Predictions of a model fitted to DFT.

[ML-HSE06+SOC] HgxCd1−xS (x = 0.5)/Al0.75Ga0.25As0.375Sb0.625 heterojunction, strained to GaAs (110): predicted E_g(Hg0.5Cd0.5S) = 1.12 eV
[ML-HSE06+SOC] AlxGa1−xSb (x = 0.875)/InP1−xSbx (x = 0.6875) heterojunction, strained to InAs (110): predicted E_g(Al0.875Ga0.125Sb) = 1.33 eV
[ML-HSE06+SOC] AlxGa1−xN (x = 0.875)/InxAl1−xN (x = 0.0625) heterojunction, strained to GaN (0001): predicted E_g(Al0.875Ga0.125N) = 4.77 eV
[ML-HSE06+SOC] AlP/Sn heterojunction, strained to GaAs0.9375Sb0.0625 (001): predicted E_g(AlP) = 1.81 eV
[ML-HSE06+SOC] Si/In0.75Al0.25P on Ge(110): predicted E_g(Si) = 0.96 eV
[ML-HSE06+SOC] In0.5Al0.375Ga0.125As/GaAs1−xSbx (x = 0.5) heterojunction, strained to InP (110): predicted E_g(In0.5Al0.375Ga0.125As) = 1.19 eV
[ML-HSE06+SOC] Ge/Al0.1875Ga0.8125As0.25P0.75 heterojunction, strained to InP (001): predicted E_g(Ge) = 0.301 eV
[ML-HSE06+SOC] CdS1−xSex (x = 0.375)/AlAs1−xSbx (x = 0.5625) heterojunction, strained to CdSe (110): predicted E_g(CdS0.625Se0.375) = 1.58 eV
[ML-HSE06+SOC] AlAs/Al0.75Ga0.25As0.875Sb0.125 heterojunction, strained to GaAs (001): predicted E_g(AlAs) = 1.97 eV
[ML-HSE06+SOC] GaAs1−xPx (x = 0.9375)/Cd0.0625Mg0.9375S0.5625Se0.4375 heterojunction, strained to Al0.125Ga0.875P (110): predicted E_g(GaAs0.0625P0.9375) = 2.21 eV
[ML-HSE06+SOC] In0.1875Al0.125Ga0.6875P/AlxGa1−xAs (x = 0.9375) heterojunction, strained to GaAs (001): predicted E_g(In0.1875Al0.125Ga0.6875P) = 1.89 eV
[ML-HSE06+SOC] In0.1875Al0.125Ga0.6875As0.625P0.375/In0.5625Al0.1875Ga0.25As heterojunction, strained to Al0.9375Ga0.0625As (001): predicted E_g(In0.1875Al0.125Ga0.6875As0.625P0.375) = 1.62 eV
[ML-HSE06+SOC] Si1−xGex (x = 0.4375)/In0.0625Al0.9375As0.4375P0.5625 heterojunction, strained to Si0.25Ge0.75 (110): predicted E_g(Si0.5625Ge0.4375) = 0.97 eV
[ML-HSE06+SOC] Zn0.75Cd0.25Se0.25Te0.75/MgSe1−xTex (x = 0.75) heterojunction, strained to GaSb (001): predicted E_g(Zn0.75Cd0.25Se0.25Te0.75) = 1.60 eV
[ML-HSE06+SOC] AlxGa1−xAs (x = 0.5)/In0.375Al0.625As0.8125Sb0.1875 heterojunction, strained to InAs (001): predicted E_g(Al0.5Ga0.5As) = 0.72 eV
[ML-HSE06+SOC] InxGa1−xP (x = 0.3125)/InP heterojunction, strained to AlP0.625Sb0.375 (001): predicted E_g(In0.3125Ga0.6875P) = 1.71 eV
[ML-HSE06+SOC] Ge/In0.125Al0.125Ga0.75P on Si0.5Ge0.5(001): predicted E_g(Ge) = 0.70 eV
[ML-HSE06+SOC] In0.5625Ga0.4375As/Al0.4375Ga0.5625As0.8125Sb0.1875 on InP(001): predicted E_g(In0.5625Ga0.4375As) = 0.60 eV
[ML-HSE06+SOC] GaAs1−xSbx (x = 0.4375)/In0.5Ga0.5As0.25P0.75 heterojunction, strained to GaP0.875Sb0.125 (001): predicted E_g(GaAs0.5625Sb0.4375) = 0.77 eV
[ML-HSE06+SOC] Zn0.25Mg0.75S0.1875Se0.8125/Al0.1875Ga0.8125As0.25P0.75 on AlAs0.4375Sb0.5625(001): predicted E_g(Zn0.25Mg0.75S0.1875Se0.8125) = 2.98 eV
[ML-HSE06+SOC] Cd0.9375Mg0.0625S0.0625Se0.9375/ZnS1−xTex (x = 0.5625) heterojunction, strained to In0.125Al0.875Sb (001): predicted E_g(Cd0.9375Mg0.0625S0.0625Se0.9375) = 1.39 eV
[ML-HSE06+SOC] In0.6875Ga0.3125As/In0.125Al0.875As0.375Sb0.625 on AlAs0.4375Sb0.5625(110): predicted E_g(In0.6875Ga0.3125As) = 0.425 eV
[ML-HSE06+SOC] InxGa1−xSb (x = 0.625)/InAs1−xPx (x = 0.0625) heterojunction, strained to In0.25Al0.75As (001): predicted E_g(In0.625Ga0.375Sb) = 0.164 eV
[ML-HSE06+SOC] InxGa1−xP (x = 0.5625)/AlxGa1−xAs (x = 0.0625) heterojunction, strained to Ge (110): predicted E_g(In0.5625Ga0.4375P) = 1.88 eV
[ML-HSE06+SOC] AlxGa1−xAs (x = 0.125)/InP heterojunction, strained to GaAs (001): predicted E_g(Al0.125Ga0.875As) = 1.44 eV
[ML-HSE06+SOC] InxGa1−xAs (x = 0.375)/GaAs1−xSbx (x = 0.0625) heterojunction, strained to Si0.1875Ge0.8125 (001): predicted E_g(In0.375Ga0.625As) = 0.80 eV
[ML-HSE06+SOC] Al0.125Ga0.875As0.375P0.625/AlxGa1−xSb (x = 0.1875) heterojunction, strained to Al0.5Ga0.5As (001): predicted E_g(Al0.125Ga0.875As0.375P0.625) = 1.70 eV
[ML-HSE06+SOC] AlxGa1−xN (x = 0.1875)/CdxZn1−xO (x = 0.125) heterojunction, strained to GaN (10−10): predicted E_g(Al0.1875Ga0.8125N) = 3.38 eV
[ML-HSE06+SOC] Ge/In0.6875Ga0.3125P on GaAs(110): predicted E_g(Ge) = 0.70 eV
[ML-HSE06+SOC] AlxGa1−xSb (x = 0.125)/Al0.25Ga0.75As0.1875Sb0.8125 heterojunction, strained to InP (110): predicted E_g(Al0.125Ga0.875Sb) = 0.60 eV
[ML-HSE06+SOC] Al0.9375Ga0.0625Sb/InSb on CdTe(001): predicted E_g(Al0.9375Ga0.0625Sb) = 0.94 eV
[ML-HSE06+SOC] In0.1875Ga0.8125As/In0.6875Al0.3125P on In0.625Ga0.375P(001): predicted E_g(In0.1875Ga0.8125As) = 0.98 eV